Surrogate-model predictions for possibly hypothetical materials (not first-principles results)

[ML-r²SCAN+rVV10] glassy Bi₂₈Ge₅₁Se₂₁ (remark: a learned potential made the glass): density = 6.1 g/cc
[ML-HSE06 with spin–orbit coupling] Ga₀.₅In₀.₅As/Al₀.₄₃₇₅In₀.₅₆₂₅P heterojunction, pseudomorphic on In₀.₂₅Al₀.₇₅As(001) (remark: this method failed a lab check): valence band offset ΔEv (positive if lower in In₀.₅₆₂₅Al₀.₄₃₇₅P) = 0.7 eV
[ML-r²SCAN with HSE06 band edges] SiGe(001) with a Nb₂Se overlayer (remark: this method failed a lab check): Ec − EF at the interface = 0.7 eV
[ML-r²SCAN+rVV10] single-layer WSSe (Se side down)/rhodium(111): unrelaxed work of separation W_sep = 1.2 J/m^2